Estimates, from a fitted model

ML-estimated band gap [eV]
Co0.7Eu0.3TiO3, 1.60
Zn1.6Sn0.4Ge2PAs3, 1.20
CdSeCl6, 3.17
InTlGeO4, 3.29
Ti3Dy2Na2O10, 3.40
SrSi0.52Ti0.48O3, 3.24
TeIBr8, 1.81
CdCa2N2, 1.47
NaIn0.9Fe0.1S2, 2.24
In2Bi4Te13Pb4, 0.23
LiAu3Br2O4, 1.54
Pd0.25Pt0.75S, 0.94
Li1.4Na0.6SnO6H6 (P21/c), 5.15
Ba4Sb3S8Cl0.6Br0.4, 2.11
Cs3Bi1.3Sb0.7Br9, 2.42
ZrHg2.25Pb0.75S2Cl6, 2.96
Ga2CaGeS6 (R3, no. 146), 3.16
ZnMnSm2O6, 2.15
BaPrAgTe3, 1.46
Cr2Cs2S5, 1.25
Pr2NCl2.46Br0.54 (Ibam), 3.56
Fe2.58Mn0.0025Ga0.2475O4, 2.18
Be0.91Ni0.09S, 2.61
ScLiSe2, 2.17
I3GeCH5N2, 1.81
Ba3Cs2S4, 3.71
EuSe0.75Te0.25, 2.09
NaSbAs2Se6, 1.42
Cs2Sn3Sb2Se10, 1.61
Al0.8Pr5.2RuBr10 (P-1), 0.80
Sr5Al1.83Ga0.17Sb6, 0.68
SnIn2Se, 0.25